These calculated values have been blurred a little, so none is exact

bixbyite In2O3 (Ia-3), nearest-neighbour pair of Hf at a site normally held by In and the Hf-on-In substitution by approximate HSE06 => energy gain upon Hf_In(+1) + Hf_In(+1) → Hf_In–Hf_In(+2) -0.21 eV
diamond cubic Si (Fd-3m), P_Si-V_Si pair by approximate HSE06 => binding energy (attraction positive) for P_Si(+1) + v_Si(0) → P_Si–v_Si(+1) 0.69 eV
diamond-cubic Ge (Fd-3m), nearest-neighbour configuration of the C_Ge substitutional defect and one S atom in place of a host Ge atom by approximate HSE06 => binding energy (positive if they attract) (Fermi level at the conduction band's bottom) 0.95 eV
HfZrO4 (Pc), nearest-neighbour pair of the O monovacancy and Ta occupying one Hf site, an ordered alloy by approximate HSE06 => energy lowering upon pairing, Ta_Hf(-1) + v_O(-1) → Ta_Hf–v_O(-2) 1.29 eV
h-BN, nearest-neighbor pair of beryllium at a boron site and substitutional beryllium on the boron sublattice by approximate HSE06 => pair binding energy for a Fermi level at mid-gap -0.9 eV
monoclinic HfO2, Sc_Hf-Sc_Hf pair by approximate HSE06 => binding energy (positive if they attract) (between neutral defects) 1.46 eV
zinc-blende GaSb, vacancy left by a missing Sb atom next to Zn substituting for Ga by approximate HSE06 (remark: v_Sb can rearrange into a lower defect) => binding energy (attraction positive) for Zn_Ga(-1) + v_Sb(+1) + 2 h⁺ → Zn_Ga–v_Sb(+2) 0.78 eV
wurtzite GaN, Li interstitial in the first coordination shell of Li substituting for Ga by approximate HSE06 => equilibrium binding energy at the conduction band's bottom 2.02 eV
Si2N2O (Cmc21), B_Si-N_O complex by approximate HSE06 => binding energy (attraction positive) for B_Si(-1) + N_O(0) → B_Si–N_O(-1) 0.46 eV
In0.5Ga0.5As, with In and Ga in alternate (001) planes (the real alloy is mostly random), As vacancy next to a V_Ga vacancy by approximate HSE06 (remark: v_Ga can rearrange into a lower defect) => binding energy of the pair in charge state 0 1.47 eV
4H-SiC (P63mc), vanadium (V, which isn't a vacancy) on Si's site next to interstitial C by approximate DFT-HSE06 => pair binding energy (energy cost of separating the pair) for (vanadium_Si–Cᵢ)′ from vanadium_Si′ + Cᵢ× 2.59 eV
wurtzite AlN, sulfur at a nitrogen site paired with the nitrogen vacancy by approximate HSE06 => pair binding energy (S_N(+1) + v_N(-1) → S_N–v_N(0)) 1.15 eV
wurtzite ZnO (P63mc), nearest-neighbour configuration of one Al atom in place of a host Zn atom and a vacant Zn site by approximate HSE06 => energy gain upon Al_Zn(+1) + v_Zn(-2) → Al_Zn–v_Zn(-1) 1.42 eV
β-Ga2O3 (C2/m), Ge substituting for Ga paired with S on the O sublattice at nearest-neighbour distance by approximate HSE06 => binding energy in the neutral charge state -0.25 eV
2H-WSe2, vacancy of W next to interstitial H by approximate HSE06 => binding energy, neutral complex from neutral partners 1.74 eV
monoclinic ZrO2, complex of a Cl_O substitution and a Sr atom occupying a Zr site by approximate HSE06 => stabilization energy of the pair in Cl_O(0) + Sr_Zr(-2) → Cl_O–Sr_Zr(-2) 0.82 eV